Learned estimates of DFT results for real and hypothetical materials (not simulated directly)

When a-Se<sub>34</sub>As<sub>10</sub>Te<sub>56</sub> is calculated with an ML model of a learned potential, the ρ<sub>mass</sub> is 5.2 g/cm3.
When amorphous Si68Ni32 oxynitride with 15% N is calculated with ML-r2SCAN (remark: a learned potential made the glass), the static dielectric constant ε<sub>0</sub> is 6.1.
We ran ML-r2SCAN on Y6Pt2Al in Immm and found that its estimated band gap is 0.0 eV.
When Er2FeCo2 in Immm is calculated with ML-r2SCAN, the Drude plasma energy ħΩ_p is 2.8 eV.
We ran ML-r2SCAN+rVV10 on monolayer WSSe (S side down) on Fe(110) and found that its unrelaxed separation energy per unit area is 1.4 J/m2.
When H<sub>7</sub>C<sub>3</sub>N<sub>6</sub> in #45 is calculated with ML-r2SCAN+rVV10, the conduction-band effective mass is 6 m₀.
We ran ML-r2SCAN+U on a neutral oxygen vacancy in ordered Ga<sub>0.5</sub>Al<sub>0.5</sub>AsO<sub>4</sub> in #5 (O-rich limit) and found that its E<sub>form</sub> is 2.7 eV.
When the BaRbSb(10-10) surface in #194 is calculated with ML-r2SCAN, the E<sub>vac</sub> − E<sub>VBM</sub> is 2.3 eV.
We ran ML-r2SCAN+U on PuULi<sub>2</sub>F<sub>8</sub> in #82 and found that its G is 27 GPa.
We ran ML-r2SCAN on RbDyS<sub>2</sub>O<sub>8</sub> in #81 and found that its effective hole mass is 9 m₀.
We ran ML-r2SCAN, quasi-harmonic to first order on BeO in #135 and found that its direction-averaged linear expansion coefficient α<sub>L</sub>(300 K) computed with the r2SCAN functional is 5 10⁻⁶/K.
We ran ML-r2SCAN on the Chevrel-phase Mo<sub>6</sub>LaS<sub>8</sub>(2-1-13) surface and found that its work function Φ is 4.9 eV.
When amorphous Ga66Al34 oxynitride with 37% N is calculated with ML-r2SCAN+rVV10 (remark: a learned potential made the glass), the modulus of elasticity is 145 GPa.
When the Te–Zn exchange defect in Zn<sub>2</sub>TeO in #122 (charge: 0) is calculated with ML-r2SCAN+rVV10, the swap energy ΔE<sub>swap</sub> for two nearby atoms is 4.6 eV.
We ran ML-r2SCAN+rVV10 with HSE06 band edges on Pd(111) on TiO2(110) (brookite structure) and found that its n-type Schottky barrier height is 0.7 eV.
When the Pt<sub>2</sub>La<sub>2</sub>O<sub>7</sub>(100) surface in #227 is calculated with ML-r2SCAN, the E<sub>surf</sub> is 1.7 J/m2.